Crystal; Symmetry; Theory; Result
TiGeO4; Pmn2_1, #31; ML-HSE06 hybrid DFT; ε(0) 50.5
NdRh3Si; Pm-3m, #221; ML-r2SCAN meta-GGA; formation energy -0.93 eV atom⁻¹